Within ML-r²SCAN, KSbTeO6 in P312 is found to have a conduction-band effective mass of 0.52 m0. Within ML-r²SCANh, BaLi2MnSn2Au2Se8 in No. 1 is found to have a ΔH_f of -0.89 eV/atom. Within ML-r²SCAN+rVV10, the (0001) surface of Cs2NpSnTe4 in P-3m1 is found to have a γ_surf of 0.33 J/m^2. Within ML-r²SCAN+rVV10 with HSE06 band edges, Ir(001) deposited on MgF2(110) (rutile type) is found to have an n-SBH of 3.62 eV. amorphous Zr58Ge21Bi21 oxide was studied in ML-r²SCAN (remark: a learned potential made the glass), where its low-frequency dielectric constant equals 20.3. The Nb_Te defect in CuZn2GaTe4 in No. 121 was studied in an ML model of the study of a defect (r²SCAN, against HSE06's band edges) (remark: further charges may be stable), where its E_f(defect) at E_F = (E_V + E_C)/2 for the most favorable chemical potentials equals 3.74 eV. Within ML-r²SCAN+rVV10, Si0.63Al0.15B0.14Mg0.08O1.775 glass (remark: a learned potential made the glass) is found to have a mass density of 2.30 g/cm3. KTaSe2 in No. 194 was studied in ML-r²SCAN+rVV10, where its ΔH_f equals -1.07 eV/atom. Within ML-r²SCAN, the (100) surface of KHF2 in I4/mcm is found to have a γ_surf of 0.26 J/m^2. Ni2MgO3 in No. 59 (at a temperature of 300 K) was studied in ML-r²SCAN, where its isotopically pure lattice thermal conductivity equals 25.9 W/(m·K). AuMo on amorphous HfO2 with 4.5 O/nm² between them was studied in ML-r²SCAN (remark: a learned potential made the glass; this method failed a lab check), where its effective work function equals 5.00 eV. Within ML-r²SCAN+rVV10 with HSE06 band edges, CuPd(110) deposited on KBr(110) (rock salt type) is found to have an n-SBH of 2.36 eV.